a-Fe5Ir38W57 by ML-r2SCAN meta-GGA (remark: a learned potential made the glass) → mass density (ρ) 16.6 g cm⁻³
melt-quenched amorphous Al0.4Ti0.31Ge0.26Hf0.03O1.8 by ML-r2SCAN+rVV10 (remark: a learned potential made the glass) → mass density (ρ) 4.0 g cm⁻³
melt-quenched amorphous TaLaSiAlOxNy (Ta:La:Si:Al = 54:28:10:8, O:N = 90:10) by ML-r2SCAN+rVV10 (remark: a learned potential made the glass) → mass density (ρ) 6.9 g cm⁻³
melt-quenched amorphous As3Bi40Ge24Sb33 by ML-r2SCAN+rVV10 (remark: a learned potential made the glass) → mass density (ρ) 6.9 g cm⁻³
amorphous Ti66Zr34 oxide by ML-r2SCAN+rVV10 (remark: a learned potential made the glass) → mass density (ρ) 4.5 g cm⁻³
melt-quenched amorphous Y0.9P0.1O1.6 by ML-r2SCAN+rVV10 (remark: a learned potential made the glass) → mass density (ρ) 4.9 g cm⁻³
melt-quenched amorphous BiBOxNy (Bi:B = 66:34, O:N = 75:25) by ML-r2SCAN+rVV10 (remark: a learned potential made the glass) → mass density (ρ) 7.0 g cm⁻³
melt-quenched amorphous In0.64Ge0.32Sn0.04O1.68 by ML-r2SCAN+rVV10 (remark: a learned potential made the glass) → mass density (ρ) 6.1 g cm⁻³
melt-quenched amorphous Sb10Se15Si10Te65 by ML-r2SCAN+rVV10 (remark: a learned potential made the glass) → mass density (ρ) 5.2 g cm⁻³
melt-quenched amorphous SiLaOxNy (Si:La = 74:26, O:N = 64:36) by ML-r2SCAN+rVV10 (remark: a learned potential made the glass) → mass density (ρ) 3.9 g cm⁻³
melt-quenched amorphous TiCaOxNy (Ti:Ca = 86:14, O:N = 61:39) by ML-r2SCAN+rVV10 (remark: a learned potential made the glass) → mass density (ρ) 4.0 g cm⁻³
amorphous Ge33In9Te58 by ML-r2SCAN+rVV10 (remark: a learned potential made the glass) → mass density (ρ) 5.6 g cm⁻³